Fe3NiP2O9 in P63/mmc, 300 K by ML-r2SCAN+U => tunnelling percent of conductivity 10.9
AgAl2O2(PO4) in Pnma by ML-r2SCAN+rVV10 => estimated least direct gap 3.31 eV
FeAl2TiN4 in P3m1 by ML-r²SCAN => states at Fermi level 0.140 per eV per atom
La3Au7Sn2 in P-1 by ML-r²SCAN => universal anisotropy index 0.90
Mo2Cu3 in P4/nmm, V_Mo^{0}, in the molybdenum-rich limit by ML-r²SCAN => change of net moment 0.00 μB
ScZr11Sn16 in P42/mmc by ML-r²SCAN => states at Fermi level 0.368 per eV per atom
NiRu2V3 in P4/mmm by ML-r²SCAN => interband ε2 (1.25 eV) 40.7
LiEr8Cu7S16 in I4 by ML-r2SCAN shifted to the HSE06 gap => onset of direct absorption at 10 per μm 3.21 eV